Estimated by a model fitted to DFT

wurtzite BeO, -2 state of Be-site Nb with an adjacent Be vacancy by ML-estimated r2SCAN => diffusion barrier 2.34 eV
c-In2O3, vacancy of In next to a vacancy of In by surrogate HSE06 => neutral-state association energy 1.31 eV
hexagonal La2O3, interstitially diffusing Lu with charge +3 by ML-predicted r2SCAN => diffusion barrier 1.58 eV
wurtzite AlN [P63mc], nearest-neighbour configuration of one B atom in place of a host Al atom and As occupying one N site by ML-HSE06 => binding energy for E_F pinned at mid-gap 1.19 eV
monoclinic Ga2O3, Na on Ga's site next to interstitial Li by surrogate HSE06 => Fermi-level-dependent binding energy at the conduction band's bottom 1.28 eV
cuprite Cu2O, one Cr atom in an interstitial position next to Sn on the Cu sublattice by ML-predicted HSE06 => binding energy (positive if they attract) (Sn_Cu(+1) + Cr_i(+1) → Sn_Cu–Cr_i(+2)) -0.35 eV
diamond cubic Si, Co_i-F_i complex by surrogate HSE06 (remark: shallow levels aren't counted) => +2/0 thermodynamic level below the CBM 0.88 eV
4H-SiC, complex of a Be_Si substitution and iodine on the carbon site by ML-HSE06 (remark: shallow levels aren't counted) => transition level above valence band (0/-1) 2.68 eV